{"formula": "amorphous Si64Th36 oxynitride with 12% N", "xc": "an ML model of a learned potential", "density [g cm⁻³]": 3.9}
{"formula": "amorphous Zr51La42Y7 oxide", "xc": "ML-r2SCAN+rVV10", "remark": "a learned potential made the glass", "density [g cm⁻³]": 5.8}
{"formula": "Fm-3m RbCl(110) on R3m MoS2(0001)", "xc": "ML-r2SCAN+rVV10", "remark": "this method failed a lab check", "interfacial work of separation [J m⁻²]": 0.2}
{"formula": "Li5Cd4Al2VS12", "sg": "P2", "case": "Li-on-Cd antisite defect (Li_{Cd})", "xc": "ML-HSE", "remark": "further charges may be stable", "charge-state transition level (+/0) referenced to the VBM [eV]": 0.3}
{"formula": "BaSr3O4", "sg": "Pm-3m", "case": "Cs on Sr's site", "xc": "an ML model of the study of a defect (r2SCAN, against HSE06's band edges, with one trapped carrier's self-interaction removed)", "remark": "further charges may be stable", "defect formation energy E_f (EF at midgap, most favorable chemical potentials) [eV]": -0.2}
{"formula": "Zn2TiHfN4(010) slab", "sg": "Pmn21", "xc": "an ML model of the study of adsorption in HSE06 (starting from r2SCAN+rVV10's structures)", "S adsorption energy (HSE06) [eV]": 0.3}
{"formula": "Ca2ScTaO6", "sg": "P-1", "case": "O vacancy", "xc": "ML-DD-RSH-CAM", "remark": "further charges may be stable", "charge-state transition level (+/0) referenced to the VBM [eV]": 5.4}
{"formula": "Rh2FeZn3", "sg": "P-3m1", "xc": "ML-r²SCAN", "bulk modulus B [GPa]": 175}
{"formula": "GaIn3Sb4", "sg": "P-43m", "xc": "ML-r²SCAN", "high-frequency relative permittivity": 16}
{"formula": "HgCdSeS", "sg": "R3m", "case": "H interstitial (H_{i})", "xc": "ML-HSE", "remark": "further charges may be stable", "charge-state transition level (+/0) referenced to the VBM [eV]": 0.7}
{"formula": "IrGa4O8(20-1) slab", "sg": "C2/m", "xc": "ML-r²SCAN", "ionization potential [eV]": 7.0}
{"formula": "MgTa2Ir3Sb3", "sg": "Cc", "case": "Sb-site Se (SeSb)", "xc": "ML-r2SCAN with HSE06 band edges", "remark": "further charges may be stable", "charge-state transition level (+/0) referenced to the VBM [eV]": 1.3}
{"formula": "a-Fe0.55Zr0.18Co0.09Si0.18", "xc": "ML-r²SCAN", "remark": "a learned potential made the glass", "density [g cm⁻³]": 7.0}
{"formula": "WCuAl2(221) slab", "sg": "Cmmm", "xc": "ML-r²SCAN", "work function φ [eV]": 4.7}
{"formula": "SnS3", "sg": "P21/m", "xc": "ML-r²SCAN", "high-frequency relative permittivity": 11}
{"formula": "SrCa12AlAg3Ru3", "sg": "P21/c", "xc": "ML-r²SCAN", "formation energy per atom [eV/atom]": -0.1}
{"formula": "amorphous SiO2/HfO2 gate stack with 50% C–50% Tm oxide dipole layer", "xc": "ML-r²SCAN", "remark": "a learned potential made the glass; this method failed a lab check; the HfO2 is largely crystalline", "threshold voltage shift [V]": -0.33}
{"formula": "BaHoAgTe3", "sg": "Cmcm", "xc": "ML-r²SCAN", "bulk modulus B [GPa]": 37}
{"formula": "bilayer MnCr2S4", "xc": "ML-r2SCAN+rVV10", "remark": "this method failed a lab check", "work of adhesion [J m⁻²]": 0.36}
{"formula": "triiron silicide (110)/calcium selenide (100)", "xc": "ML-r2SCAN+rVV10 with HSE06 band edges", "remark": "this method failed a lab check", "φBn [eV]": 0.7}
{"formula": "CaGeAs", "sg": "P4/nmm", "xc": "ML-r2SCAN+rVV10", "formation energy per atom [eV/atom]": -0.8}
{"formula": "PbTi0.25Ge0.75O3/CaTiO3 on GdScO3(001)", "xc": "an ML model of a dielectric-dependent hybrid with spin–orbit coupling", "remark": "this method failed a lab check", "valence-band edge of the first layer above that of the second layer [eV]": 0.8}
{"formula": "Si14AlIn", "sg": "P4/mmm", "xc": "ML-r²SCAN", "plasma energy ħω_p [eV]": 2.4}
{"formula": "a-Fe0.28Co0.27Ni0.17Si0.28", "xc": "ML-r²SCAN", "remark": "a learned potential made the glass; the modulus is about 15% above a fully relaxed glass's", "modulus of elasticity [GPa]": 163}
{"formula": "RhAs2", "sg": "P21/c", "case": "As-site S (SAs)", "xc": "ML-r2SCAN with HSE06 band edges", "remark": "further charges may be stable", "charge-state transition level (+/0) referenced to the VBM [eV]": 0.6}
{"formula": "melt-quenched amorphous Zn0.43In0.27W0.16Sn0.14O1.59", "xc": "ML-r2SCAN with HSE06's shift", "remark": "a learned potential made the glass; this method failed a lab check", "estimated optical band gap Eg from the Tauc plot [eV]": 3.2}
{"formula": "melt-quenched amorphous Mo0.4Co0.31Ta0.07N0.22", "xc": "ML-r²SCAN", "remark": "a learned potential made the glass", "density [g cm⁻³]": 9.8}
{"formula": "SiO2(10-17) slab", "sg": "R-3m", "xc": "ML-r²SCAN", "surface energy γ [J m⁻²]": 1.2}
{"formula": "melt-quenched amorphous Ge0.36As0.07Te0.57", "xc": "an ML model of a learned potential", "density [g cm⁻³]": 5.3}
{"formula": "MoP2S2", "sg": "P3m1", "case": "P interstitial migration, ion charge: 1, path: the easiest", "xc": "ML-HSE06 on a learned potential's paths", "E_mig [eV]": 0.7}
{"formula": "Ca48Cu7Sn16Ir", "sg": "P63/m", "xc": "ML-r²SCAN", "shear modulus of elasticity [GPa]": 23}
{"formula": "Ba3AsN", "sg": "Pnma", "xc": "ML-HSE", "high-frequency relative permittivity": 7.6}